Cs6CaGa5Ni(10-1) slab (No. 6) by ML-r²SCAN+rVV10 => surface energy per unit area 0.19 J/m^2